A fitted model's guesses for possibly hypothetical materials (not first-principles results)

1. rhombohedral BaGa2O4 (#161): ML-DFT-r2SCAN electron polaron binding 117 meV
2. hexagonal LaZr2Fe11NiMo2 (#186): ML-DFT-r2SCAN wavelength (dip in reflectance) 491 nm
3. tetragonal Ba2PbSn2O7 (#139): ML-DFT-r2SCAN distance to the next conduction band 1.08 eV
4. tetragonal AlSi2As (#122): ML-DFT-r2SCAN vibrational free energy (1000 K) -270 meV/atom
5. orthorhombic Ca2BiPO6 (#36): ML-DFT-r2SCAN estimated least direct gap slope with log volume -1.05 eV
6. Cs2Sr2TiNb2O10 (Fmm2): ML-DFT-r2SCAN magnetic moment 0.000 μB per atom
7. triclinic BaCa2CrF9 (#2): ML-r²SCAN+U shifted to the HSE06 gap refractive index at long wavelengths 1.511
8. K3CePu3S8 (R-3m): ML-r²SCAN+rVV10 estimated band gap with spin-orbit coupling 0.00 eV